Ga(010) bonded to rock salt-type LiCl(001)
functional: ML-r2SCAN+rVV10 with HSE06 band edges
Ec − EF at the interface: 4.37 eV

Ag(111) bonded to rock salt-type LiF(001)
functional: ML-r2SCAN+rVV10 with HSE06 band edges
Ec − EF at the interface: 6.25 eV

W(110) bonded to Pb-ended tetragonal perovskite-type PbTiO3(100)
functional: ML-r2SCAN+rVV10 with HSE06 band edges
Ec − EF at the interface: 0.67 eV

Al(111) bonded to K-ended cubic perovskite-type KMgF3(001)
functional: ML-r2SCAN+rVV10 with HSE06 band edges
Ec − EF at the interface: 3.66 eV

Pb(001) bonded to litharge-type PbO(001)
functional: ML-r2SCAN+rVV10 with HSE06 band edges
Ec − EF at the interface: 0.95 eV

Cu3Au(111) bonded to β-NaFeO2-type LiGaO2(100)
functional: ML-r2SCAN+rVV10 with HSE06 band edges
Ec − EF at the interface: 2.05 eV

Re(0001) bonded to Sn-ended orthorhombic perovskite-type CaSnO3(010)
functional: ML-r2SCAN+rVV10 with HSE06 band edges
Ec − EF at the interface: 1.20 eV

Os(0001) bonded to C(111) (diamond type)
functional: ML-r2SCAN+rVV10 with HSE06 band edges
Ec − EF at the interface: 4.09 eV